Estimates, from a fitted model

Columns: ML-estimated T_m [K]; ML-estimated enthalpy of formation from the elements [eV/at.]; ML-estimated Debye temperature θ_D [K]; ML-estimated volume per atom [Å³ per atom]; ML-estimated incompressibility [GPa]
BaY$_{2}$O$_{4}$, 2400, -3.7, 430, 15.6, 119
Nd$_{2}$SeS$_{2}$, 1900, -2.4, 270, 25, 71
Ba2BiFeO6 [R-3], 1700, -2.2, 380, 14.1, 137
Ca$_{3}$MgCN$_{4}$, 1500, -1.0, 450, 14.6, 78
NiH$_{2}$, 900, 0.01, 590, 5.8, 144
Pt3Sn2, 1400, -0.57, 240, 18.6, 157
K$_{3}$ScCl$_{6}$, 950, -2.4, 230, 29, 17.6
Yb$_{2}$H, 970, -0.34, 170, 24, 28.4
K$_{3}$LaI$_{6}$, 830, -1.7, 120, 46, 11.2
NbGeRh, 1900, -0.65, 400, 15.2, 210
Cs$_{1.27}$K$_{0.73}$, 330, -0.04, 49, 100, 2.33
K$_{6}$ZrSn$_{4}$As$_{6}$Se$_{21}$, 800, -0.66, 160, 29, 19.3
K$_{3}$LaBr$_{6}$, 900, -2.1, 150, 37, 14.3
V3.33Pt0.67 [Pm-3n], 1900, -0.31, 430, 13.8, 215
In$_{2}$Ge, 440, 0.00, 160, 25, 48.0
CuH$_{5}$, 270, 0.22, 340, 8.5, 15.9
ZrNiGe [F$\bar{4}$3m, No. 216], 1800, -0.8, 450, 15.7, 158
Al$_{3}$Pt, 1500, -0.68, 390, 15.5, 143
Er2TlPt2I6Br5, 830, -1.1, 110, 35, 15.4
SiF$_{3}$I, 380, -2.6, 160, 23, 10.2
KGe$_{3}$, 750, -0.15, 250, 26, 30.9
Ir$_{0.051}$Mn$_{0.949}$, 1500, -0.07, 420, 12.5, 132
NaSiSN, 1300, -1.2, 460, 16.2, 61
Dy$_{26}$Al$_{9}$Fe$_{8}$, 1100, -0.27, 230, 24, 61
Ca$_{0.69}$Sr$_{0.31}$F$_{2}$, 1600, -4.2, 450, 14.4, 76
Er$_{5}$Ge$_{4}$Pd$_{4}$, 1800, -1.0, 280, 19.5, 110
Nd$_{26}$Zn$_{8}$In$_{9}$, 1100, -0.43, 190, 29, 47.1
Gd$_{3}$In$_{2}$, 1500, -0.56, 190, 29, 52
Mo$_{2}$O$_{7}$Pr$_{2}$ [Fd$\bar{3}$m, No. 227], 1900, -2.8, 470, 12.9, 153
GdFe, 1300, -0.05, 240, 21, 60
Hg$_{3}$MoO$_{6}$, 920, -1.1, 180, 15.0, 63
LaSeH, 1800, -1.7, 310, 20, 73